Crystal & Symmetry & Functional & Hole effective mass m$_{h}$* [m_e] \\
\hline
K$_{2}$Li$_{2}$NpSe$_{4}$ & C2/m, no. 12 & ML-r²SCAN+rVV10 & 2.51 \\
As$_{2}$(SO$_{4}$)$_{3}$ & P-1, no. 2 & ML-r²SCAN & 5.4 \\
KPa$_{2}$AtO$_{6}$ & R3, no. 146 & ML-r²SCAN & 3.22 \\
C$_{4}$H$_{12}$N$_{2}$O$_{10}$Se$_{2}$V$_{2}$ & P2$_{1}$/c, no. 14 & ML-r²SCAN+rVV10 & 5.1 \\
Ag$_{5}$BrF$_{4}$ & C2/m, no. 12 & ML-r²SCAN & 1.31 \\
CsKNaP & P-3m1, no. 164 & ML-r²SCAN+rVV10 & 3.7 \\
Pb2VO(AsO4)2 & P21/c & ML-r²SCAN+U & 12.4 \\
Te$_{13}$H$_{12}$N$_{4}$O$_{2}$S$_{2}$ & P-1, no. 2 & ML-r²SCAN+rVV10 & 1.00 \\
Hf2Si4H12Br18O3 & P-1 & ML-r²SCAN+rVV10 & 7.2 \\
anti-K2NiF4-type Ca$_{4}$P$_{2}$O & - & ML-r²SCAN & 0.81 \\
SrNb$_{3}$Cl$_{3}$F$_{6}$ & C2/m, no. 12 & ML-r²SCAN & 5.2 \\
ordered Hf$_{0.25}$Ti$_{0.75}$O$_{2}$ & Cm, no. 8 & ML-r²SCAN+rVV10 & 3.3 \\
NiIrF6 & Cmmm & ML-r²SCAN & 7.6 \\
CsMg$_{4}$Sb$_{3}$ & P4/mmm, no. 123 & ML-r²SCAN+rVV10 & 0.71 \\
C$_{4}$H$_{14}$F$_{4}$N$_{2}$Si & P2$_{1}$/c, no. 14 & ML-r²SCAN+rVV10 & 12.4 \\
C$_{38}$H$_{12}$F$_{10}$Gd$_{4}$ & P-1, no. 2 & ML-r²SCAN+rVV10 & 1.99 \\
CaHg$_{2}$F$_{6}$ & P-1, no. 2 & ML-r²SCAN+rVV10 & 5.2 \\
BiBH3F6 & C2/c & ML-r²SCAN+rVV10 & 2.86 \\
KBaTaSe$_{4}$ & P2$_{1}$/m, no. 11 & ML-r²SCAN+rVV10 & 1.06 \\
B$_{6}$H$_{8}$NAgO$_{5}$ & Ima2, no. 46 & ML-r²SCAN+rVV10 & 3.9 \\
K$_{3}$CrCo$_{2}$Ru$_{2}$F$_{15}$ & P-1, no. 2 & ML-r²SCAN+U & 18.5 \\
KAcCr$_{2}$O$_{8}$ & P-3m1, no. 164 & ML-r²SCAN & 4.1 \\
Ta$_{4}$V$_{4}$Cu$_{2}$O$_{21}$ & P4, no. 75 & ML-r²SCAN+U & 11.7 \\
LiBaCuGeSe$_{4}$ & P-1, no. 2 & ML-r²SCAN+rVV10 & 1.23 \\